Calculated results with some random noise added

We ran approximate HSE06 on tin replacing a silicon atom beside gallium substituting for silicon in α-quartz SiO2 (remark: some electrons of Ga_Si–Sn_Si(-2) may be the host's own) and found that its binding energy of the complex formed via Ga_Si(-1) + Sn_Si(-1) → Ga_Si–Sn_Si(-2) is -1.43 eV.
We ran approximate HSE06 on the 1NN complex of Si substituting for Y with the H interstitial in bixbyite Y2O3 and found that its binding energy, neutral complex from neutral partners is 3.49 eV.
When Ta on the Hf sublattice as a nearest neighbour of La occupying one Hf site in baddeleyite-type HfO2 is calculated with approximate HSE06, the stabilization energy of the pair in La_Hf(0) + Ta_Hf(+1) → La_Hf–Ta_Hf(+1) is -0.23 eV.
When Al on Sc's site next to a vacancy of Sc in bixbyite Sc2O3 is calculated with approximate HSE06, the neutral binding energy is 0.23 eV.
When O on N's site next to S on N's site in cubic BN is calculated with approximate HSE06, the neutral complex dissociation energy is 2.05 eV.
We ran approximate HSE06 on a nearest-neighbor pair of substitutional N on the O sublattice and a N_O substitution in sinoite (Si2N2O) and found that its binding energy in the neutral charge state is 0.93 eV.
When the nearest-neighbour configuration of H at an interstitial site and one C atom in place of a host Ge atom in germanium is calculated with approximate HSE06, the binding energy with pair and constituents neutral is 1.16 eV.
When the Ti monovacancy next to the F_O substitutional defect in anatase TiO2 is calculated with approximate HSE06 (remark: the host may rearrange around F_O–v_Ti(+2); the host may rearrange around v_Ti(0)), the binding energy at E_F = the host's own trapped hole's level is 0.7 eV.
We ran approximate HSE06 on the Y_Al-Y_Al complex in w-AlN and found that its binding energy with the Fermi level at mid-gap is 0 eV.
When Ga replacing a Zr atom paired with substitutional Ti on the Zr sublattice in monoclinic ZrO2 is calculated with approximate HSE06, the pair binding energy (Ga_Zr(0) + Ti_Zr(0) → Ga_Zr–Ti_Zr(0)) is -0.01 eV.
When the O_N-V_N pair in wurtzite GaN is calculated with approximate HSE06, the stabilization energy of the pair in O_N(+1) + v_N(+3) → O_N–v_N(+4) is -1.15 eV.
We ran approximate HSE06 on a single O atom replacing F adjacent to substitutional O on the F site in fluorite CaF2 (remark: the host may rearrange around O_F(+1)) and found that its binding energy (positive if they attract) (O_F(0) + O_F(+1) → O_F–O_F(+1)) is 3.71 eV.
When a nearest-neighbor pair of Zn replacing an Al atom and Zn on the Al site in α-Al2O3 (space group R-3c) is calculated with approximate HSE06, the binding energy for all-neutral constituents is 0.6 eV.
When Na in place of one Cu atom beside Na substituting for Cu in Cu2O (space group Pn-3m) is calculated with approximate HSE06, the binding energy, neutral complex from neutral partners is -0.28 eV.
We ran approximate HSE06 on the Ge_Si-V_Si complex in β-Si3N4 (remark: Ge_Si–v_Si can rearrange into a lower defect; v_Si can rearrange into a lower defect) and found that its binding energy (attraction positive) for Ge_Si(0) + v_Si(0) → Ge_Si–v_Si(0) is 0.03 eV.
We ran approximate HSE06 on a vacancy of O next to a vacancy of Si in zircon, ZrSiO4 (remark: v_O–v_Si(+2) can rearrange into a lower defect; the host may rearrange around v_O–v_Si(+2); v_O–v_Si can rearrange into a lower defect; v_Si(0) can rearrange into a lower defect; the host may rearrange around v_Si(0); v_Si can rearrange into a lower defect) and found that its binding energy evaluated at the valence band's top is 2.97 eV.
We ran approximate HSE06 on the first-neighbour pair formed by substitutional N on the As site and the V_Ga defect in zinc-blende GaAs (remark: v_Ga can rearrange into a lower defect) and found that its E_B (neutral) is 0.82 eV.
We ran approximate HSE06 on Zn on Ga's site next to interstitial Ga in monoclinic Ga2O3 and found that its binding energy when E_F lies at the conduction band's bottom is 0.82 eV.
When the Be_Al-C_As pair in zinc-blende AlAs (space group F-43m) is calculated with approximate HSE06, the binding energy of the pair in charge state -2 is -0.66 eV.
We ran approximate HSE06 on Li on the Be site next to an extra, interstitial H atom in wurtzite BeO and found that its binding energy at E_F = mid-gap is 1.15 eV.
When Hf on La's site next to N on O's site in hexagonal La2O3 is calculated with approximate HSE06 (remark: the host may rearrange around Hf_La–N_O(+6); Hf_La–N_O(+6) may not be converged; the host may rearrange around N_O(+5); N_O(+5) may not be converged), the binding energy (positive if they attract) (Hf_La(+1) + N_O(+5) → Hf_La–N_O(+6)) is 0.7 eV.
When a Ga_Cd substitution beside gallium replacing a cadmium atom in zinc-blende CdTe (space group F-43m) is calculated with approximate HSE06, the binding energy (positive if they attract) (Fermi level at the conduction band's bottom) is 0.06 eV.
We ran approximate HSE06 on the V_Ti-H_i pair in antiferrodistortive SrTiO3 (remark: sensitive to the host's soft mode; the perfect host can distort, which the reference lacks; the host may rearrange around v_Ti–H_i(+1); the host may rearrange around v_Ti(0); v_Ti can rearrange into a lower defect) and found that its complex binding energy for total charge +1 is 1.31 eV.
We ran approximate HSE06 on a vacancy left by a missing Si atom as a nearest neighbour of B on the Si sublattice in zinc-blende SiGe (space group F-43m) (an ordered alloy) (remark: B_Si–v_Si can rearrange into a lower defect; B_Si(-1) can rearrange into a lower defect) and found that its complex binding energy, B_Si(-1) + v_Si(-1) → B_Si–v_Si(-2) is -0.18 eV.